These calculated values have been blurred a little, so none is exact

At the approximate HSE level, a defect pair of a Hf dopant on a Ga site and a Hf dopant on a Ga site (Hf_{Ga}–Hf_{Ga}) in beta-gallium(III) oxide (space group C2/m) shows a binding energy of the complex (Fermi level at the host's own trapped hole's level, > 0 is attractive) of -0.78 eV.
According to approximate HSE, a defect pair of a C dopant on a N site and a Mg dopant on a Ga site (C_{N}–Mg_{Ga}) in gallium(III) nitride (GaN) has a binding energy of the complex ((C_{N}-Mg_{Ga})⁻ formed from C_{N}⁰ + Mg_{Ga}⁻, > 0 is attractive) of 0.19 eV.